## W3S7 in Ibam
ML-HSE06 results
predicted E$_{gap}$: 1.47 eV